About these data: all values are estimated by a machine-learned model of the named method and are neither calculated nor measured. Some random noise has been added.

Entry for one Nb atom in an interstitial position at the interface of Rh on Si(111) (remark: an idealized interface): estimated r2SCAN dopant segregation energy = about -2.6 eV.
At the estimated r2SCAN level, the segregation energy (final minus initial energy as the dopant leaves the semiconductor interior for the best interface site) for a single C atom replacing Si placed at the TaC-on-SiGe(110) interface (remark: an idealized interface) is -2.2 eV.
With estimated r2SCAN, the segregation energy for substitutional S at the plane of contact between Nb and Ge(111) (remark: an idealized interface) is -3.4 eV.
Note on one Se atom in place of a host Si atom sitting between the Ni2Ga3 (relaxed from COD 7221118) film and the Si(110) surface (remark: an idealized interface): segregation energy (minimum dopant energy over interface sites minus its energy within the semiconductor) with estimated r2SCAN is -2.2 eV.
This section concerns an interstitial Co atom sitting between the Pd film and the SiGe(110) surface (remark: an idealized interface), whose segregation energy per atom (most stable interface position minus a position inside the semiconductor) in estimated r2SCAN is -2.0 eV.
As for the WC/Si(001) heterointerface hosting the Ge_Si substitutional defect (remark: an idealized interface), the best-site segregation energy (interface minus semiconductor interior) with estimated r2SCAN comes out at about -0.10 eV.
Modelling the La5Si3 (relaxed from COD 1531377)/Si(001) heterointerface hosting the Sc interstitial (remark: an idealized interface) with estimated r2SCAN, one finds that the interfacial dopant segregation energy is -1.8 eV.
For Pd at an interstitial site at the buried interface of YPt2-covered Si(110) (remark: an idealized interface), the dopant segregation energy (best interface site relative to the semiconductor interior, negative if the interface is preferred) at the estimated r2SCAN level of theory is about -1.2 eV.
Estimated r2SCAN puts the interface segregation energy (lowest-energy interface site minus semiconductor bulk site) for S on a host lattice site where BaSi meets Si(001) (remark: an idealized interface) at -4.36 eV.
This section concerns the amorphous Ta0.7Ga0.3O2.2/Si(001) interface with interstitial Zn (remark: an idealized interface; a learned potential made the glass), whose interfacial segregation energy in estimated r2SCAN is about -1.2 eV.
Using estimated r2SCAN, we find that the best-site segregation energy (interface minus semiconductor interior) for the Zn/Si(001) interface with P at a site normally held by Si (remark: an idealized interface) is about -1.00 eV.
